# Estimates from a network trained on simulations for materials that may not exist (not calculations)

When a chromium dopant on a carbon site (CrC) in Ti(CO3)2 in P2_1/c is calculated with an ML model of the study of a defect (r²SCAN, against HSE06's band edges) (remark: further charges may be stable), the defect formation energy E_f (EF at midgap, most favorable chemical potentials) is 1.2 eV.

We ran ML-r²SCAN on the (011) surface of FePd3 in Pmmn and found that its E_surf is 1.7 J/m^2.

When the interface between GaYO3 and InGaAs2 is calculated with ML-r²SCAN with hybrid band edges (remark: a learned potential made the glass; this method failed a lab check), the electron injection barrier is 1.9 eV.

When Sr and In on each other's sites in SrZnIn4 in Cmcm (charge: 0) is calculated with ML-r²SCAN, the antisite pair formation energy (nearby sites) is 1.1 eV.

When CuPd(110) on Hf-ended SrHfO3(101) (orthorhombic perovskite structure) is calculated with ML-r²SCAN+rVV10 with HSE06 band edges, the Schottky barrier to the conduction band is 3.1 eV.

We ran ML-r²SCAN+rVV10 with HSE06 band edges on P42/nmc Nb4O5(201) on F-43m ZnTe(110) (remark: this method failed a lab check) and found that its Schottky barrier to the conduction band is 0.9 eV.

We ran ML-r²SCAN+rVV10 with HSE06 band edges on a film of PbS(110) [Fm-3m] on KCuO2(110) [Cmcm], fit 3 and found that its valence band offset (PbS relative to KCuO2) is 2.2 eV.

We ran an ML model of the study of a defect (r²SCAN, against HSE06's band edges) on a cobalt dopant on a vanadium site (Co_V) in InVO4 in I4_1/a (remark: further charges may be stable) and found that its defect formation energy E_f (EF at midgap, most favorable chemical potentials) is 2.2 eV.

When Mg vacancy in MgP2 in Pna21 (in the growth that favours it most) is calculated with ML-r²SCAN with HSE06 band edges (remark: further charges may be stable), the defect formation energy at mid-gap is 2.3 eV.

When KRbInF5 in C2/c is calculated with ML-r²SCAN, the estimated band gap is 5.7 eV.

When P on Sb's site in Sb2O3 in Cc (in the growth that favours it most) is calculated with ML-r²SCAN with HSE06 band edges (remark: further charges may be stable), the defect formation energy at mid-gap is 1.5 eV.

We ran ML-r²SCAN+rVV10 with HSE06 band edges on monolayer HfSe2 on Y(10-10) (remark: this method failed a lab check) and found that its Schottky barrier to the conduction band is 0.2 eV.